ML-HSE06+SOC gives In0.1875Ga0.8125As/InAs0.25P0.75 on GaAs(001) (remark: this method failed a lab check) a conduction band lineup (second layer measured from the first layer) of -0.06 eV.
ML-HSE06+SOC predicts that In0.0625Al0.0625Ga0.875N/Al0.9375Ga0.0625N on GaN(0001) (remark: this method failed a lab check) has a conduction band lineup (second layer measured from the first layer) of 1.34 eV.
ML-HSE06+SOC predicts that a GaAs/In0.8125Al0.0625Ga0.125As heterostructure, strained to GaAs (001) (remark: this method failed a lab check) has a conduction band lineup (second layer measured from the first layer) of -0.48 eV.
ML-HSE06+SOC predicts that a MgSe/Zn0.1875Mg0.8125S0.625Te0.375 heterostructure, strained to ZnTe (001) (remark: this method failed a lab check) has a conduction band lineup (second layer measured from the first layer) of 0.06 eV.
ML-HSE06+SOC gives an AlAs0.0625Sb0.9375/Al0.125Ga0.875Sb heterostructure, strained to GaSb (001) (remark: this method failed a lab check) a conduction band lineup (second layer measured from the first layer) of -0.35 eV.
ML-HSE06+SOC predicts that an In0.3125Ga0.6875As0.8125P0.1875/Zn0.5625Cd0.3125Mg0.125Se heterostructure, strained to InP (001) (remark: this method failed a lab check) has a conduction band lineup (second layer measured from the first layer) of 0.29 eV.
ML-HSE06+SOC gives a Zn0.0625Cd0.9375Se0.9375Te0.0625/AlAs0.6875Sb0.3125 heterostructure, strained to InP (001) (remark: this method failed a lab check) a conduction band lineup (second layer measured from the first layer) of 0.94 eV.
ML-HSE06+SOC gives an AlAs0.625P0.375/InAs0.75P0.25 heterostructure, strained to AlAs0.9375Sb0.0625 (001) (remark: this method failed a lab check) a conduction band lineup (second layer measured from the first layer) of -0.46 eV.